| compound | functional | interface dipole barrier [eV] |
|---|---|---|
| BaO(100)/NaF(100) | ML-r2SCAN+rVV10 | -0.20 |
| ZrB12(110)/Sr3GeO(100) | ML-r2SCAN+rVV10 | 3.09 |